Estimated by a model fitted to DFT

Compound & Space group & Case & Functional & Migration barrier [eV] \\
\hline
ZnTe & F-43m & O migration by the vacancy mechanism, zinc-blende, on Te's site, paired with a vacancy of Te, charge 0 & ML-HSE06 & 2.11 \\
Al2O3 & C2/m & +5 state of Ta in interstitial configuration, θ-phase & ML-estimated r2SCAN & 2.27 \\